Learned estimates of DFT results (not simulated directly):

Q: What does ML-DFT (r2SCAN) give for Ca$_{2}$ThZrPa$_{2}$C$_{4}$O$_{19}$ (space group P2$_{1}$/m)?
A: The compression modulus is 112 GPa.